At the ML-r2SCAN level, monoclinic NdZn4GaCo5 [C2/m] shows a ħω_p (max) of 3.6 eV. According to ML-r2SCAN, tetragonal BaMgAlSn2 [I-4m2] has a ħω_p (max) of 4.7 eV. At the ML-r2SCAN level, Y2Pt4AgSn3 [P-4m2] shows a ħω_p (max) of 4.7 eV. At the ML-r2SCAN level, CaCu2Ga5 [Immm] shows a ħω_p (max) of 6.2 eV. At the ML-r2SCAN+rVV10 level, orthorhombic Sr10Al2CoPt3 [Cmcm] shows a ħω_p (max) of 1.8 eV. At the ML-r2SCAN+rVV10 level, tetragonal La8Sb5As [I-4] shows a ħω_p (max) of 2.0 eV. According to ML-r2SCAN, rhombohedral MgRu6Pt [R-3m] has a ħω_p (max) of 5.4 eV. At the ML-r2SCAN+rVV10 level, monoclinic Np4Ta3NbBi3Te9 [Pm] shows a ħω_p (max) of 2.4 eV.